# Estimates from a network trained on simulations

ML-r2SCAN+rVV10 gives the (0001) face of platinum tin sulfide PtSnS [R3] an IP of 5.45 eV.
ML-DFT (r2SCAN) gives the (001) surface of Cu2Be7BaTe10 [P-421m] an IP of 2.90 eV.
ML-DFT (r2SCAN) gives the (111) face of gadolinium indium oxide GdIn3O6 [Ia-3] an IP of 6.02 eV.
ML-r2SCAN+rVV10 gives the (110) surface of Na2AgPS4 [Pmn21] an IP of 4.81 eV.